Estimates, from a fitted model

For each compound: ML-estimated bulk modulus K [GPa]; ML-estimated formation enthalpy [eV per atom]
Ca<sub>0.0094</sub>Cu<sub>0.0006</sub>Mn<sub>0.98</sub>Mg<sub>0.01</sub>CO<sub>3</sub>, 111 -1.86
Si<sub>6</sub>P, 89 -0.10
Pr0.3Sm0.7, 34.8 -0.06
Ba<sub>12</sub>Er<sub>2</sub>P<sub>7</sub>, 30.0 -1.02
Si3Pd5, 172 -0.65
LuGe<sub>6</sub>, 80 -0.22
TiBrSe, 23.3 -1.40
SrZn2Ge2Rh4O13, 186 -1.61
Ba<sub>2</sub>Se, 26.5 -1.60
PbCu<sub>3</sub>, 98 0.06
Ni<sub>2</sub>Cu<sub>3</sub>Cr<sub>6</sub>S<sub>14</sub>, 93 -0.76
Zn<sub>0.92</sub>Be<sub>0.08</sub>Te, 53 -0.59
C<sub>3</sub>Ni<sub>2</sub>N, 153 0.28
Cu<sub>3</sub>Ti<sub>10</sub>Te<sub>17</sub>, 51 -0.73
Sn<sub>2</sub>Eu, 44.8 -0.66
RbCrSe<sub>2</sub>, 49.5 -1.01
NdAs4Rh6, 171 -0.73
CdSc<sub>2</sub>O<sub>4</sub>, 171 -3.20
Fe2Se3, 34.4 -0.35
BiCd, 34.9 0.01
Co<sub>0.1</sub>Ni<sub>2.9</sub>N<sub>0.98</sub>O<sub>0.05</sub>, 213 -0.04
Hg<sub>0.665</sub>S<sub>0.285</sub>Ba<sub>2</sub>CuO<sub>4.007</sub>, 69 -2.09
Co<sub>2.44</sub>Fe<sub>0.56</sub>O<sub>4</sub>, 203 -1.42
Pr<sub>2</sub>CaGe<sub>3</sub>O<sub>10</sub>, 118 -2.80
Be<sub>3</sub>Al<sub>1.96</sub>Cr<sub>0.04</sub>Ge<sub>6</sub>O<sub>18</sub>, 157 -2.45
Ba<sub>0.94</sub>Fe<sub>0.06</sub>MnF<sub>6</sub>, 48.1 -3.22
LuO2, 185 -3.35
Pd<sub>12</sub>Ti<sub>2</sub>P<sub>7</sub>, 162 -0.66
hexagonal Os<sub>2</sub>C<sub>3</sub> [P6<sub>3</sub>/mmc, no. 194], 382 0.16
LaCs<sub>2</sub>O<sub>3</sub>, 45.5 -2.37
CuAs, 82 -0.02
Na<sub>5</sub>P<sub>8</sub>, 29.1 -0.43